Machine-learning estimates for materials that may not exist (not simulated directly)

tetragonal LaRuSi3 (No. 107) by ML-r2SCAN meta-GGA => universal elastic anisotropy index 0.036
cubic In3La4MgPd6Sb6Y3 (No. 225) by ML-r2SCAN meta-GGA => universal elastic anisotropy index 0.080
hexagonal C2SiTa3 (No. 194) by ML-r2SCAN meta-GGA => universal elastic anisotropy index 1.19
orthorhombic LaSm2Sr3Zr3 (No. 38) by ML-r2SCAN meta-GGA => universal elastic anisotropy index 0.59
orthorhombic Co5La3NbSn3 (No. 51) by ML-r2SCAN meta-GGA => universal elastic anisotropy index 0.46
cubic Co2HfLa3Sc3Ti (No. 221) by ML-r2SCAN meta-GGA => universal elastic anisotropy index 0.41
MgMnS (P4/nmm) by ML-r2SCAN meta-GGA => universal elastic anisotropy index 0.200
orthorhombic BaC5CoGa3Ta6 (No. 63) by ML-r2SCAN meta-GGA => universal elastic anisotropy index 0.75
monoclinic ordered Mg0.4Zn0.2Cd0.4Se0.6S0.4 (No. 4) by ML-r2SCAN meta-GGA => universal elastic anisotropy index 0.37
orthorhombic MgPtSi2 (No. 63) by ML-r2SCAN meta-GGA => universal elastic anisotropy index 1.10
Ca3SiP4 (Pnma) by ML-r2SCAN meta-GGA => universal elastic anisotropy index 0.29
monoclinic As3Cs5Si (No. 14) by ML-r2SCAN meta-GGA => universal elastic anisotropy index 0.46
monoclinic AsO5W (No. 15) by ML-r2SCAN+U => universal elastic anisotropy index 2.72
monoclinic Ag15P8Zn15 (No. 8) by ML-r2SCAN meta-GGA => universal elastic anisotropy index 0.66
triclinic Cr2LaMgO16Se2 (No. 1) by ML-r2SCAN+U => universal elastic anisotropy index 1.93
tetragonal In3Pd3Si12TaZr3 (No. 141) by ML-r2SCAN meta-GGA => universal elastic anisotropy index 0.154
cubic Ir2La2Se7 (No. 227) by ML-r2SCAN meta-GGA => universal elastic anisotropy index 0.089
tetragonal ordered Ba0.5Sr0.5NaSF (No. 99) by ML-r2SCAN meta-GGA => universal elastic anisotropy index 0.41
tetragonal Co11La4PaSi6Zr2 (No. 139) by ML-r2SCAN meta-GGA => universal elastic anisotropy index 0.59
triclinic Ba10Bi2Mg7Sb14Sr7 (No. 1) by ML-r2SCAN+rVV10 => universal elastic anisotropy index 0.31
orthorhombic ordered CaSe0.5S0.5 (No. 59) by ML-r2SCAN meta-GGA => universal elastic anisotropy index 0.268
Gd4Os6O19 (I23) by ML-r2SCAN meta-GGA => universal elastic anisotropy index 0.48
Si9SbMo6PIr (Pbcn) by ML-r2SCAN meta-GGA => universal elastic anisotropy index 0.143
tetragonal HfNb7 (No. 139) by ML-r2SCAN meta-GGA => universal elastic anisotropy index 2.16
cubic Cu2Mg3Pd12Pt8Tb5 (No. 216) by ML-r2SCAN meta-GGA => universal elastic anisotropy index 0.264
orthorhombic Ge2NiTb (No. 71) by ML-r2SCAN meta-GGA => universal elastic anisotropy index 0.30
tetragonal AgAuMg14 (No. 123) by ML-r2SCAN meta-GGA => universal elastic anisotropy index 4.6
BaCoNiGe2 (I-4m2) by ML-r2SCAN meta-GGA => universal elastic anisotropy index 1.07
tetragonal PbSe2Sn (No. 123) by ML-r2SCAN+rVV10 => universal elastic anisotropy index 1.79
Te3Pd2Ge4 (C2/m) by ML-r2SCAN meta-GGA => universal elastic anisotropy index 1.86
orthorhombic Ni6Pd2Se12SnV3 (No. 43) by ML-r2SCAN meta-GGA => universal elastic anisotropy index 0.220
tetragonal Hf3Mg2Pd4 (No. 119) by ML-r2SCAN meta-GGA => universal elastic anisotropy index 1.12